Estimated by a model fitted to DFT

estimated hybrid DFT (HSE06) gives migration of the P_O–Vac_O pair in rock salt MgO (Fm-3m) (q = +3) a migration barrier of 2.62 eV.
estimated hybrid DFT (HSE06) predicts that N migration by the interstitial mechanism in LaAlO3 (R-3c) (rhombohedral, charge +1) has a migration barrier of 1.88 eV.
ML-DFT (r2SCAN) gives W diffusing interstitially in rutile GeO2 (P42/mnm) (q = +1) a migration barrier of 1.71 eV.
ML-DFT (r2SCAN) predicts that migration of the Sb_Y–Vac_Y pair in rhombohedral FOY (R-3m) (q = -1) has a migration barrier of 3.42 eV.
ML-DFT (r2SCAN) gives migration of the Ag_Al–Vac_Al pair in corundum Al2O3 (R-3c) (q = -4) a migration barrier of 2.37 eV.
ML-estimated DFT (r2SCAN) gives La migration by the vacancy mechanism in ZnS (F-43m) (zinc-blende, on Zn's site, paired with a vacancy of Zn, charge -1) a migration barrier of 1.79 eV.
ML-DFT (r2SCAN) gives Si migration by the interstitial mechanism in ZrO2 (P42/nmc) (tetragonal, charge +2) a migration barrier of 1.68 eV.
ML-estimated hybrid DFT (HSE06) predicts that Au migration by the interstitial mechanism in GaSb (F-43m) (zinc-blende, charge +1) has a migration barrier of 0.31 eV.